Task: estimate the ML-r2SCAN result for Hf3TaN4 (space group P-6m2, hexagonal).
Answer: interband imaginary permittivity ε″ at 2 eV 17